Within ML-r2SCAN, Pt9In2Ge in P4/mmm is found to have a smallest eigenvalue of the unscreened plasma frequency tensor of 3.0 eV.
Within ML-r2SCAN, Al2AuIr2CoSc2 in P-4m2 is found to have a smallest eigenvalue of the unscreened plasma frequency tensor of 3.9 eV.
Within ML-r2SCAN, AuNiSe2 in P63/mmc is found to have a smallest eigenvalue of the unscreened plasma frequency tensor of 1.4 eV.
Ir5Ti4In in P4/mmm was studied in ML-r2SCAN, where its smallest eigenvalue of the unscreened plasma frequency tensor equals 2.9 eV.
Within ML-r2SCAN, Bi4Ir6Sr in P-6m2 is found to have a smallest eigenvalue of the unscreened plasma frequency tensor of 2.7 eV.
Within ML-r2SCAN, Ti2W2AlC3 in R-3m is found to have a smallest eigenvalue of the unscreened plasma frequency tensor of 2.1 eV.
Within ML-r2SCAN, La8Si5Sb in I-4 is found to have a smallest eigenvalue of the unscreened plasma frequency tensor of 1.4 eV.
Within ML-r2SCAN, Ni3LiSi in Cmcm is found to have a smallest eigenvalue of the unscreened plasma frequency tensor of 3.9 eV.